Estimates, from a fitted model

# ML-estimated optical refractive index; ML-estimated high-frequency dielectric constant; ML-estimated Debye temperature [kelvin]; ML-estimated highest phonon frequency [cm⁻¹]; ML-estimated zero-frequency dielectric constant
Cs2F6NaRh [Fm-3m], 1.56 2.3 272 538 6.1
As3Ba5FO12, 1.72 3.0 323 887 11.2
FO3RbSe, 1.51 2.3 201 921 5.5
Ca2HfO14Sb4, 1.92 3.6 471 786 13.8
Sc2InN3, 2.90 8.0 617 614 41.7
Cs2FeSe3Sn, 2.38 5.3 137 271 10.5
Fe3H2S8SiZn2, 2.37 5.5 315 1121 9.3
OP2Si2, 2.58 6.3 448 793 9.3
In0.08Mg1.92O3, 1.75 3.0 731 742 8.6
Ba2Nb2O7 [Cmc21], 2.11 4.3 372 858 54
Cd2Si7S16, 2.19 4.8 281 609 7.5
Ba2Ge2S8Ti, 2.34 5.3 243 490 15.9
As2Ba2NiO8, 1.75 3.1 336 918 9.7
Rb2Ca2W3O12, 1.72 3.0 253 995 7.7
Sn0.95Pb0.05S2, 2.80 6.9 226 345 14.4
BaAl4O7, 1.67 2.8 519 961 10.3